Machine-learning estimates, not calculations

{"formula": "silicon", "case": "nearest-neighbour pair of a single P atom replacing Si and C occupying one Si site", "xc": "surrogate HSE06", "binding energy with the Fermi level at the conduction band's bottom [eV]": 0.17}
{"formula": "wurtzite AlN", "sg": "P63mc", "case": "Mn atom occupying an Al site paired with Ti substituting for Al", "xc": "estimated HSE06", "reaction energy gain for Mn_Al(-1) + Ti_Al(-1) → Mn_Al–Ti_Al(-2) [eV]": -0.28}
{"formula": "SiGe, ordered as zinc blende (the real alloy is random)", "case": "complex of antimony in place of one silicon atom and a Be_i interstitial", "xc": "ML-estimated HSE06", "binding energy of the neutral pair [eV]": 0.22}
{"formula": "tetragonal SrTiO3", "case": "nearest-neighbour configuration of a single Be interstitial and the Si-on-Sr substitution", "xc": "surrogate HSE06", "neutral-state association energy [eV]": 0.77}
{"formula": "wurtzite GaN", "sg": "P63mc", "case": "complex of one Ni atom in an interstitial position and Cu occupying one Ga site at nearest-neighbour separation", "xc": "ML-HSE06", "reaction energy gain for Cu_Ga(-2) + Ni_i(0) → Cu_Ga–Ni_i(-2) [eV]": 0.74}
{"formula": "α-quartz silicon dioxide", "case": "defect pair of a vanadium interstitial defect and an I atom occupying an O lattice site", "xc": "ML-estimated DFT-HSE06", "pair binding energy (I_O¹⁺ + vanadiumᵢ⁰ → (I_O–vanadiumᵢ)¹⁺, positive = bound) [eV]": 1.04}
{"formula": "monoclinic HfO2", "case": "La_Hf-P_O pair", "xc": "ML-estimated HSE06", "energy gain upon La_Hf(-1) + P_O(+3) → La_Hf–P_O(+2) [eV]": 1.3}
{"formula": "α-Al2O3", "case": "Fe on Al's site next to interstitial Ni", "xc": "ML-estimated HSE06", "binding energy (positive if they attract) (between neutral defects) [eV]": 1.51}
{"formula": "BN", "sg": "F-43m", "case": "single Cu interstitial paired with a vacancy on the B sublattice at nearest-neighbour distance", "xc": "surrogate HSE06", "complex binding energy, v_B(-3) + Cu_i(+1) → v_B–Cu_i(-2) [eV]": 5.85}
{"formula": "zinc-blende GaSb", "case": "Ga_Sb-La_Ga complex", "xc": "surrogate HSE06", "complex binding energy for total charge -1 [eV]": 0.4}
{"formula": "4H-SiC", "sg": "P63mc", "case": "P on C's site next to interstitial vanadium (V, which isn't a vacancy)", "xc": "ML-predicted HSE06", "pair binding energy for Fermi energy at the conduction band edge (> 0 is attractive) [eV]": 0.8}
{"formula": "zinc-blende ZnS", "sg": "F-43m", "case": "F on the S sublattice adjacent to one Fe atom in place of a host Zn atom", "xc": "surrogate HSE06", "binding energy (positive if they attract) (F_S(+1) + Fe_Zn(0) → F_S–Fe_Zn(+1)) [eV]": 0.36}
{"formula": "monoclinic ZrO2", "sg": "P21/c", "case": "complex of an extra N atom between lattice sites and Ba substituting for Zr at nearest-neighbour separation", "xc": "ML-estimated HSE06", "binding energy (attraction positive) for Ba_Zr(-2) + N_i(-2) → Ba_Zr–N_i(-4) [eV]": -0.46}
{"formula": "ceria (CeO2)", "sg": "Fm-3m", "case": "Si on O's site next to interstitial F", "xc": "ML-estimated HSE06", "binding energy for Si_O(0) + F_i(-1) → Si_O–F_i(-1) [eV]": 0.94}
{"formula": "zinc-blende GaAs", "case": "one Zr atom in place of a host Ga atom immediately neighbouring Li at a site normally held by Ga", "xc": "ML-HSE06", "neutral complex dissociation energy [eV]": 1.67}
{"formula": "zinc-blende AlAs", "sg": "F-43m", "case": "nearest-neighbour pair of a vacancy left by a missing As atom and Fe at a site normally held by Al", "xc": "ML-predicted HSE06", "binding energy of the complex formed via Fe_Al(-1) + v_As(-1) → Fe_Al–v_As(-2) [eV]": 0.61}
{"formula": "InGaZnO4", "sg": "P2/m", "case": "B on Zn's site next to Na on In's site, an ordered alloy", "xc": "surrogate HSE06", "binding energy (attraction positive) for B_Zn(+1) + Na_In(-1) → B_Zn–Na_In(0) [eV]": 0.79}
{"formula": "β-Ga2O3", "sg": "C2/m", "case": "complex of Te at a site normally held by O and an empty Ga lattice site at nearest-neighbour separation", "xc": "ML-predicted HSE06", "binding energy (positive if they attract) (Te_O(0) + v_Ga(-3) → Te_O–v_Ga(-3)) [eV]": 1.42}
{"formula": "rhombohedral LaAlO3", "case": "nearest-neighbour pair of an empty Al lattice site and Li occupying one Al site", "xc": "surrogate HSE06", "pair binding energy for a Fermi level at the valence band's top [eV]": -0.93}
{"formula": "HfZrO4", "sg": "Pc", "case": "Sc occupying one Hf site adjacent to one Y atom in place of a host Zr atom, an ordered alloy", "xc": "estimated HSE06", "complex binding energy, Sc_Hf(+1) + Y_Zr(+1) → Sc_Hf–Y_Zr(+2) [eV]": 0.9}
{"formula": "beta-Si3N4", "case": "Zn substituting for Si and the V_N defect on neighbouring sites", "xc": "surrogate HSE06", "binding energy (positive if they attract) (between neutral defects) [eV]": 4.82}
{"formula": "quartz-type GeO2", "case": "S at a site normally held by O and B substituting for Ge on neighbouring sites", "xc": "estimated HSE06", "stabilization energy of the pair in B_Ge(0) + S_O(+1) → B_Ge–S_O(+1) [eV]": 2.9}
{"formula": "alpha-SnO", "case": "nearest-neighbor pair of a Li interstitial and Te on the O site", "xc": "estimated HSE06", "Fermi-level-dependent binding energy at the conduction band's bottom [eV]": 0.25}
{"formula": "rutile SnO2", "sg": "P42/mnm", "case": "Nb on Sn's site next to Si on O's site", "xc": "ML-estimated HSE06", "binding energy of the neutral pair [eV]": 1.34}